Estimates for ideal, clean interfaces

ML-estimated r²SCAN+rVV10 run on Ni(100) (Fm-3m) on a PdF4(010) (Fdd2) substrate (remark: this method failed a lab check: work of separation) finished: work of separation W_sep = 3.84 J/m^2
ML-estimated r²SCAN+rVV10 run on MgO(100) (Fm-3m) on an InN(10-10) (P63mc) substrate finished: work of separation W_sep = 1.19 J/m^2
ML-estimated r²SCAN+rVV10 run on RbCaF3(100) (Pm-3m) on a HfPdSn(100) (F-43m) substrate finished: work of separation W_sep = 0.94 J/m^2
ML-estimated r²SCAN+rVV10 run on RuAl(110) on top of Y2SiO5(001) (X2 oxyorthosilicate type) (remark: this method failed a lab check: a work of adhesion's change between two substrates) finished: work of separation W_sep = 1.15 J/m^2
ML-estimated r²SCAN+rVV10 run on Fm-3m Pd(111) on P213 OsSi(110) (remark: this method failed a lab check: work of separation) finished: work of separation W_sep = 4.23 J/m^2
ML-estimated r²SCAN+rVV10 run on YPd3(100) (Pm-3m) on a SrTl(110) (Pm-3m) substrate finished: work of separation W_sep = 2.6 J/m^2
ML-estimated r²SCAN+rVV10 run on TaN(10-10) (P-6m2) on a LuMg(100) (Pm-3m) substrate finished: work of separation W_sep = 3.12 J/m^2
ML-estimated r²SCAN+rVV10 run on Pb(100) (Fm-3m) on a Cd2GeAs4(001) (Pnma) substrate (remark: this method failed a lab check: work of separation) finished: work of separation W_sep = 0.55 J/m^2
ML-estimated r²SCAN+rVV10 run on YMg(110) (Pm-3m) on a Ta(100) (Im-3m) substrate finished: work of separation W_sep = 2.7 J/m^2
ML-estimated r²SCAN+rVV10 run on KHoS2(0001) (R-3m) on a SnF4(001) (I4/mmm) substrate finished: work of separation W_sep = 0.3 J/m^2
ML-estimated r²SCAN+rVV10 run on Cmcm InVO4(010) on Pnma Ca3SiO(110) finished: work of separation W_sep = 2.1 J/m^2
ML-estimated r²SCAN+rVV10 run on Li3N(11-20) (P6/mmm) on a Ca2Sn(001) (Pnma) substrate finished: work of separation W_sep = 1.16 J/m^2